crystal; method; remark; work of separation W_sep [J/m²]
(IO)2SO4 (2L); ML-r2SCAN+rVV10; this method failed a lab check; 0.266
PdTe (2L); ML-r2SCAN+rVV10; this method failed a lab check; 0.761
TaSe2Br2 (2L); ML-r2SCAN+rVV10; this method failed a lab check; 0.231
TaNi2Se3 (2L); ML-r2SCAN+rVV10; this method failed a lab check; 0.343